Values estimated by a neural network for real and hypothetical materials:

- rhombohedral Ba₂Os₃O₈ (space group R3̄m, #166): ML-DFT (r2SCAN) volume 15 Å³/atom
- monoclinic Gd₃Pd₇P₄ (space group C2/m, #12): ML-DFT (r2SCAN) volume 17 Å³/atom
- hexagonal Pr₆CdNiBi₅ (space group P6̄2m, #189): ML-r2SCAN+rVV10 volume 31 Å³/atom
- rhombohedral CaMg₂Ag₂Ge₂ (space group R3̄m, #166): ML-DFT (r2SCAN) volume 21 Å³/atom
- rhombohedral Sc₂Fe₁₂Ir₂₇Pd₁₇Pt₂ (space group R3m, #160): ML-DFT (r2SCAN) volume 14 Å³/atom
- rhombohedral ZnSrCrO₃ (space group R3̄m, #166): ML-r2SCAN+U volume 14 Å³/atom
- hexagonal Y₃Mg₃Ga₅Ni₄Ge₃ (space group P6̄2m, #189): ML-DFT (r2SCAN) volume 17 Å³/atom
- orthorhombic Sc₂LiSi₃ (space group Fmmm, #69): ML-DFT (r2SCAN) volume 17 Å³/atom